Estimates, from a fitted model

# ML-estimated Debye characteristic temperature [K]; ML-estimated enthalpy of formation ΔH_f [eV atom⁻¹]; ML-estimated melting point T_m [K]
ZnNi10As3 is 350 -0.28 1292
DyRu2P2 is 370 -1.07 2126
Li3Zn2TaO6 is 470 -2.41 1569
PtIn3 is 210 -0.41 935
TmGa4Co is 340 -0.48 1222
La4GeS7 is 290 -2.08 1677
MgRb2SiS4 is 210 -1.45 1141
Ce2GePd2 is 200 -0.91 1434
Sr2GeO4 (P2_1/c, monoclinic) is 400 -2.87 2018
BaN is 190 -0.64 1139
Ca3ZnZrO6 is 510 -3.19 2062
BaTi2Pt2 is 210 -0.79 1691
LaGePO (P4/nmm, tetragonal) is 300 -1.87 1480
NaAl0.94Ga0.06Si is 370 -0.19 1026
BiPtS is 200 -0.36 1155
Ce3Sb4Pt3 is 240 -1.17 1776